Estimated by a model fitted to DFT

estimated r2SCAN+rVV10 gives Ag3PO4(100) grown on RbI(100) a work of separation of 0.55 J/m2. estimated r2SCAN+rVV10 gives LiO(0001) grown on ilmenite-type CaSnO3(01-12) a work of separation of 1.16 J/m2. estimated r2SCAN+rVV10 gives ScSi(001) grown on Bi2O2Se(101) (remark: this method failed a lab check: work of separation) a work of separation of 1.27 J/m2. estimated r2SCAN+rVV10 predicts that WN(0001) grown on LaPb3(100) has a work of separation of 3.51 J/m2. estimated r2SCAN+rVV10 predicts that P6/mmm ThIr5(11-21) on Immm CsS(010) (remark: this method failed a lab check: work of separation) has a work of separation of 1.33 J/m2. estimated r2SCAN+rVV10 predicts that TaON(100) grown on NaScO2(10-14) has a work of separation of 0.6 J/m2. estimated r2SCAN+rVV10 predicts that Co2B(110) grown on TaB2(0001) has a work of separation of 5.38 J/m2. estimated r2SCAN+rVV10 gives Pm-3m NiAl(110) on Fd-3m C(110) (remark: this method failed a lab check: work of separation) a work of separation of 3.88 J/m2.